Rb2TiMo3O12 (C2, No. 5)
functional: ML-DD-RSH-CAM with spin-orbit coupling
estimated band gap: 6.7 eV